Machine-learning estimates for materials that may not exist (not simulated directly)

Task: estimate the ML-r2SCAN result for SnWBiS<sub>4</sub> (space group Imma, no. 74).
Answer: Debye temperature of the mean phonon frequency 338 K

Task: estimate the ML-r2SCAN+rVV10 result for AgAlTe2 (space group P-4m2).
Answer: Debye temperature of the mean phonon frequency 272 K

Q: What does ML-r2SCAN give for PbBa<sub>6</sub>O<sub>8</sub> (space group Fm-3m, no. 225)?
A: The Debye temperature of the mean phonon frequency is 372 K.

Q: What does ML-r2SCAN give for Zn2Si2SbP3 (space group C2)?
A: The Debye temperature of the mean phonon frequency is 487 K.

Q: What does ML-r2SCAN give for SiSe<sub>2</sub>O<sub>6</sub> (space group R-3c, no. 167)?
A: The Debye temperature of the mean phonon frequency is 850 K.

Task: estimate the ML-r2SCAN result for Sc<sub>2</sub>B<sub>3</sub>C<sub>2</sub> (space group Cmmm, no. 65).
Answer: Debye temperature of the mean phonon frequency 1017 K

Task: estimate the ML-r2SCAN result for SrPb3S4 (space group R-3m).
Answer: Debye temperature of the mean phonon frequency 237 K

Task: estimate the ML-r2SCAN result for ZrHgB6P2O17 (space group P2_1).
Answer: Debye temperature of the mean phonon frequency 1165 K

Task: estimate the ML-r2SCAN result for Zn<sub>2</sub>SrBaSb<sub>2</sub>F<sub>14</sub> (space group P2<sub>1</sub>/c, no. 14).
Answer: Debye temperature of the mean phonon frequency 443 K

Task: estimate the ML-r2SCAN+U result for V<sub>2</sub>Cu<sub>4</sub>O<sub>9</sub> (space group Pmn2<sub>1</sub>, no. 31).
Answer: Debye temperature of the mean phonon frequency 703 K

Task: estimate the ML-r2SCAN+rVV10 result for In<sub>2</sub>AgSbSe<sub>2</sub> (space group I-4m2, no. 119).
Answer: Debye temperature of the mean phonon frequency 225 K

Q: What does ML-r2SCAN give for Ba3SrMg4F16 (space group Cm)?
A: The Debye temperature of the mean phonon frequency is 487 K.

Q: What does ML-r2SCAN give for Ti<sub>2</sub>Gd<sub>3</sub>Ca<sub>2</sub>NaSe<sub>11</sub> (space group P6<sub>3</sub>, no. 173)?
A: The Debye temperature of the mean phonon frequency is 272 K.

Q: What does ML-r2SCAN give for PtSe (space group P4<sub>2</sub>/mmc, no. 131)?
A: The Debye temperature of the mean phonon frequency is 318 K.

Q: What does ML-r2SCAN give for TaZnZr<sub>3</sub> (space group Cmcm, no. 63)?
A: The Debye temperature of the mean phonon frequency is 253 K.

Task: estimate the ML-r2SCAN result for In<sub>14</sub>Co<sub>7</sub>Zr<sub>9</sub> (space group Fm-3m, no. 225).
Answer: Debye temperature of the mean phonon frequency 270 K